Surrogate-model predictions

formula & method & remark & work of separation [J/m²] \\
\hline
orthorhombic Ti$_9$Se$_2$(010)/tetragonal HfO$_2$(001) & surrogate r2SCAN+rVV10 & this method failed a lab check: work of separation & 1.8 \\
β-Ba$_2$TiO$_4$(001)/orthorhombic CuSbS$_2$(001) & surrogate r2SCAN+rVV10 & - & 0.8 \\
rhombohedral NiS(11$\bar{2}$0)/orthorhombic Ta$_5$B$_6$(010) & surrogate r2SCAN+rVV10 & - & 3.2 \\
cubic RhSi(110)/tetragonal CoPt(101) & surrogate r2SCAN+rVV10 & - & 3.3 \\
Tl(0001)/ZnGa$_2$O$_4$(001) & surrogate r2SCAN+rVV10 & this method failed a lab check: a work of adhesion's change between two substrates & 0.9 \\
P63/mmc PtSn(10-10) on P6422 TaSi2(0001) & surrogate r2SCAN+rVV10 & - & 2.1 \\
Mg(0001)/V$_2$C(111) & surrogate r2SCAN+rVV10 & this method has passed no lab check, and failed one on pairs that react & 2.4 \\
P4/mmm Ba2Nb5O9(001) on Pm-3m NiAl(111) & surrogate r2SCAN+rVV10 & - & 1.7 \\
Pm-3m VRh3(111) on P63mc BeO(0001)B & surrogate r2SCAN+rVV10 & this method failed a lab check: work of separation & 1.8 \\
Fd-3m LaPt2(100) on I4/mmm Sr2ZnN2(001) & surrogate r2SCAN+rVV10 & this method failed a lab check: work of separation & 1.9 \\
bcc Mo(100)/tetragonal Cr$_5$B$_3$(001) & surrogate r2SCAN+rVV10 & - & 5.6 \\
cubic LaSn$_3$(100)/cubic RbAu(110) & surrogate r2SCAN+rVV10 & this method failed a lab check: work of separation & 0.8 \\